Estimated by a model fitted to DFT

polar orthorhombic HfO2, diffusion of oxygen-site carbon via oxygen vacancies, charge state +2 by surrogate DFT-r2SCAN => migration barrier 1.49 eV